Surrogate-model predictions

zinc-blende GaP in F-43m, Ta on Ga's site next to interstitial N / ML-estimated HSE06 / binding energy (positive if they attract) (Ta_Ga(0) + N_i(-1) → Ta_Ga–N_i(-1)): 0.76 eV
theta-Al2O3, defect pair of a Hf substitutional on Al and a Te substitutional on O / surrogate HSE06 / binding energy (positive if they attract) (Hf_Al(+1) + Te_O(0) → Hf_Al–Te_O(+1)): 0.25 eV
Si-I, defect pair of K at an interstitial site and N at an interstitial site / ML-HSE06 / binding energy (positive if they attract) (K_i(+1) + N_i(-1) → K_i–N_i(0)): 1.21 eV
cubic Cu2 O1 in Pn-3m, No. 224, defect pair of a N substitutional on O and a P substitutional on O / ML-predicted HSE06 / binding energy (positive if they attract) (Fermi level at the conduction band's bottom): -0.34 eV
baddeleyite (ZrO2), defect pair of a Ga substitutional on O and a Hf substitutional on Zr / estimated HSE06 / binding energy (positive if they attract) (Fermi level at the conduction band's bottom): 0.08 eV
diamond-cubic Ge in Fd-3m, Si on Ge's site next to Zn on Ge's site / ML-HSE06 / binding energy (positive if they attract) (Si_Ge(0) + Zn_Ge(-2) → Si_Ge–Zn_Ge(-2)): -0.05 eV
zinc-blende CdTe in F-43m, Cl on Te's site next to Sc on Cd's site / ML-predicted HSE06 / binding energy (positive if they attract) (between neutral defects): 0.12 eV
2H-WSe2 in P63/mmc, No. 194, defect pair of a B substitutional on W and a Ta substitutional on W / ML-estimated HSE06 / binding energy (positive if they attract) (B_W(0) + Ta_W(-1) → B_W–Ta_W(-1)): 0.24 eV
4H-SiC in P63mc, P on Si's site next to Te on C's site / ML-predicted HSE06 / binding energy (positive if they attract) (between neutral defects): 0.9 eV
2H-AlN, defect pair of a C substitutional on N and interstitial N / ML-HSE06 / binding energy (positive if they attract) (C_N(-1) + N_i(+1) → C_N–N_i(0)): 2.21 eV
2H-WS2 in P63/mmc, No. 194, defect pair of a Mo substitutional on W and a P substitutional on S / surrogate HSE06 / binding energy (positive if they attract) (Mo_W(0) + P_S(0) → Mo_W–P_S(0)): -0.01 eV
tetragonal O4 Si1 Zr1 in I41/amd, No. 141, defect pair of a Cl substitutional on O and vanadium at an interstitial site / ML-predicted HSE06 / binding energy (positive if they attract) (between neutral defects): 1.31 eV